Calculated results with some random noise added

crystal; case; functional; Eb (Sr_Hf⁻¹ + Cu_i⁺² ⇌ (Sr_Hf-Cu_i)⁺¹, energy released on pairing) [eV]
m-HfO2; Sr-Cu pair (Sr_Hf–Cu_i); approximate HSE06; 1.19